This document contains no calculations or measurements, only machine-learned estimates of what each named method would give. Some random noise has been added.

The surrogate r²SCAN number for the work of adhesion (energy per area to part the interface into relaxed surfaces, leaving the impurity where the energy is lower) of the interface between Tl(0001) and W₂C(111) containing F at a coverage of 1.14 ML (remark: not checked against measurements) is 0.84 J/m2.
The surrogate r²SCAN result for the work of separation (relaxed separated slabs minus the joined interface, per unit area, with the impurity on its preferred side) of the Ag(001)/TaSi₂(0001) junction incorporating F impurities at 1.4e15 cm⁻² (remark: not checked against measurements) is about 0.9 J/m2.
Property: association energy (neutral defects, energy released on pairing); system: a substitutional vanadium impurity at the Si site neighboring Cr at an interstitial site in β-Si3N4 (No. 176); surrogate HSE value: 2.1 eV.
For Ti at an interstitial site at the boundary between Ge(111) and a film of TaNi₂ (remark: an idealized interface), we find the surrogate r²SCAN interfacial dopant segregation energy to be -3.0 eV.
The surrogate HSE value of the neutral-interstitial binding energy for a single Se2V defect in diamond cubic Si (Fd-3m) with the Hf interstitial attached is 2.7 eV.
Next is a layer of Cr(110) on a substrate of LiTaO₃(101̄0) with 2.8 atoms/nm² of Zr sandwiched between them (remark: not checked against measurements), where surrogate r²SCAN puts the separation energy per unit area (after relaxation, impurity kept on the side that minimizes the energy) at 1.6 J/m2.
Note that the surrogate HSE pairing energy (> 0 is attractive) for neutral defects for tungsten in an interstitial position next to carbon in an interstitial position in cuprite Cu2O is about 3.51 eV.
The surrogate HSE data give the binding energy (positive if they attract) (between neutral defects) for the Nbᵢ-Ag_Ga associate in beta-Ga₂O₃ as 6.28 eV.
For a single Cl interstitial placed at the Ni₂Si (Co2Si type)-on-Ge(110) interface (remark: an idealized interface), surrogate r²SCAN gives the interface segregation energy as -2.5 eV.
As for a sodium dopant on a silicon site neighboring carbon in an interstitial position in zinc-blende Si0.5Ge0.5 (ordered alloy structure), the complex binding energy for neutral pair from neutral constituents (isolated defects minus complex) with surrogate HSE comes out at about 2.33 eV.
Here the binding energy (positive if they attract) (between neutral defects) for Ge-site Nb complexed with the F interstitial in zinc-blende SiGe (ordered arrangement of the alloy atoms) is given by surrogate HSE as 2.0 eV.
[surrogate HSE] The binding energy (positive if they attract) (between neutral defects) for nickel replacing germanium paired with indium replacing silicon (Ni_Ge–In_Si) in zinc-blende Si0.5Ge0.5 (long-range-ordered alloy) is 0.19 eV.
According to surrogate HSE, the binding energy (positive if they attract) (between neutral defects) for the N–Mg complex (N_O–Mg_Ge) in rutile GeO2 (P4_2/mnm) equals 0.0 eV.
If you need the E_bind for neutral defects (positive means attraction) for the titanium-ruthenium pair (Ti_Ge–Ru_Ge) in germanium, surrogate HSE gives 1.0 eV.
